Surrogate-model predictions

Within surrogate r²SCAN+rVV10, I4/mmm In(110) on top of Pm-3m PdCu3(110) is found to have a work of separation of 2.7 J/m².